| Formula | Symmetry | System | Functional | Remark | Result |
|---|---|---|---|---|---|
| orthorhombic FeKLuO3 | No. 63 | - | ML-r2SCAN | - | average linear thermal expansion coefficient at 300 K 13.0 10⁻⁶/K |
| a-Sb69Se31 | - | - | ML-HSE06 | a learned potential made the glass | estimated Eg (without band tails) 1.26 eV |
| Y2Cu(SO4)2(WO3)2 | Cmc21 | - | ML-r2SCAN and HSE06 | - | static k value 9.7 |
| TiN(001)/MoB2(10−14) stack | - | - | ML-r2SCAN+rVV10 | this method failed a lab check | W_sep 2.14 J/m² |
| monoclinic CaIn2P2 | No. 11 | (0 0 1) surface plane, from the bulk band edges | ML-HSE06 | - | ionization potential (IP) 4.28 eV |
| LiBiS2 | Pnma | (001) surface | ML-r2SCAN | - | ionization potential (IP) 6.01 eV |
| monoclinic Bi6CdSb3Te13Y | No. 4 | (1 0 0) surface plane | ML-r2SCAN+rVV10 | - | ionization potential (IP) 4.89 eV |
| triclinic C11H15N3O7 | No. 2 | V_N[0], N-rich | ML-r2SCAN | - | defect formation enthalpy ΔHf 1.44 eV |